{"formula": "LaScO3/LaSc0.5Lu0.5O3 on BaSnO3(001)", "xc": "an ML model of a dielectric-dependent hybrid with spin–orbit coupling", "remark": "this method failed a lab check", "CBO (LaSc₀.₅Lu₀.₅O₃ relative to LaScO₃) [eV]": 0.5}
{"formula": "β-Al₁.₅In₀.₅O₃–β-Al₀.₇₅In₀.₂₅GaO₃ heterointerface grown on β-AlIn₀.₂₅Ga₀.₇₅O₃(001)", "xc": "an ML model of a dielectric-dependent hybrid with spin–orbit coupling", "remark": "this method failed a lab check", "CBO (β-Al₀.₇₅In₀.₂₅GaO₃ relative to β-Al₁.₅In₀.₅O₃) [eV]": -0.4}
{"formula": "β-Al₁.₅In₀.₅O₃–β-Al₀.₅In₀.₅GaO₃ heterointerface grown on β-Al₁.₅In₀.₅O₃(001)", "xc": "an ML model of a dielectric-dependent hybrid with spin–orbit coupling", "remark": "this method failed a lab check", "CBO (β-Al₀.₅In₀.₅GaO₃ relative to β-Al₁.₅In₀.₅O₃) [eV]": -0.8}
{"formula": "Ca₀.₅Pb₀.₅ZrO₃–Ba₀.₅Pb₀.₅Hf₀.₂₅Ti₀.₇₅O₃ heterointerface grown on NdScO₃(001)", "xc": "an ML model of a dielectric-dependent hybrid with spin–orbit coupling", "remark": "this method failed a lab check", "CBO (Ba₀.₅Pb₀.₅Hf₀.₂₅Ti₀.₇₅O₃ relative to Ca₀.₅Pb₀.₅ZrO₃) [eV]": -2.0}
{"formula": "SrHfO₃–SrZr₀.₅Sn₀.₅O₃ heterointerface grown on K₀.₅Ag₀.₅TaO₃(001)", "xc": "an ML model of a dielectric-dependent hybrid with spin–orbit coupling", "remark": "this method failed a lab check", "CBO (SrZr₀.₅Sn₀.₅O₃ relative to SrHfO₃) [eV]": 0.4}
{"formula": "La₀.₅Y₀.₅ScO₃–Ba₀.₅Ca₀.₅TiO₃ heterointerface grown on LaAl₀.₇₅Sc₀.₂₅O₃(001)", "xc": "an ML model of a dielectric-dependent hybrid with spin–orbit coupling", "remark": "this method failed a lab check", "CBO (Ba₀.₅Ca₀.₅TiO₃ relative to La₀.₅Y₀.₅ScO₃) [eV]": -2.8}
{"formula": "PbHfO₃–LaAl₀.₂₅Sc₀.₇₅O₃ heterointerface grown on BaSnO₃(001)", "xc": "an ML model of a dielectric-dependent hybrid with spin–orbit coupling", "remark": "this method failed a lab check", "CBO (LaAl₀.₂₅Sc₀.₇₅O₃ relative to PbHfO₃) [eV]": 2.0}
{"formula": "La₀.₅Bi₀.₅ScO₃–PbTiO₃ heterointerface grown on BaTiO₃(001)", "xc": "an ML model of a dielectric-dependent hybrid with spin–orbit coupling", "remark": "this method failed a lab check", "CBO (PbTiO₃ relative to La₀.₅Bi₀.₅ScO₃) [eV]": -1.2}